These calculated values have been blurred a little, so none is exact

Task: estimate the approximate DFT-HSE06 result for the F$_\text{i}$–C$_\text{O}$ complex in monoclinic HfO$_{2}$ (space group P2$_{1}$/c) (remark: the host may rearrange around C_O–F_i(-1); C_O–F_i can rearrange into a lower defect; F_i can rearrange into a lower defect).
Answer: E$_{b}$ for C$_\text{O}^{0}$ + F$_\text{i}^{-1}$ ⇌ (C$_\text{O}$-F$_\text{i}$)$^{-1}$ (energy cost of separating the pair) 1.25 eV

Task: estimate the approximate DFT-HSE06 result for Ge on Al's site next to a vacancy of N in wurtzite AlN (space group P63mc).
Answer: E$_{b}$ for Fermi level at the valence band maximum (energy cost of separating the pair) -1.95 eV

Task: estimate the approximate DFT-HSE06 result for the O$_\text{i}$–Ga$_\text{Si}$ complex in 4H-SiC.
Answer: E$_{b}$ for Ga$_\text{Si}^{-1}$ + O$_\text{i}^{+1}$ ⇌ (Ga$_\text{Si}$-O$_\text{i}$)$^{0}$ (energy cost of separating the pair) 1.08 eV

Q: What does approximate DFT-HSE06 give for the H$_\text{i}$–Y$_\text{Zr}$ complex in monoclinic ZrHfO$_{4}$ (space group Pc) (ordered arrangement of the alloy atoms)?
A: The (+1/0) CTL above the VBM is 0.89 eV.

Task: estimate the approximate DFT-HSE06 result for Li on Ga's site next to S on O's site in beta-Ga2O3 (space group C2/m).
Answer: (+2/0) CTL above the VBM 2.54 eV